Machine-learning estimates for real and hypothetical materials

formula	space group	functional	remark	result
CrSi6Ti2	C222	ML-r2SCAN	-	interband ε2 (3 eV) 18.1
FeGa2La4Se10	C2/c	ML-r2SCAN+rVV10	-	distance to the next conduction band of its spin 0.09 eV
Y4CS2Se	P2/m	ML-r2SCAN	-	universal anisotropy index 0.35
Ca4PS4	I4/m	ML-r2SCAN	-	elastic constant (C66) 31.9 GPa
CaInIr	Pnma	ML-PBEsol	-	density 9.1 g/cm³
FeMnP2Zr	I-4m2	ML-vdW-DF-cx	-	states at Fermi level 0.60 per eV per atom
CuTe(001) [Pmmn]/SiO2(001) [I-42d] Schottky contact	-	ML-r2SCAN+rVV10 with HSE06 band edges	this method failed a lab check	hole barrier 4.57 eV
Co6SrY	P4/mmm	ML-r2SCAN	-	interband ε2 (1.5 eV) 26.3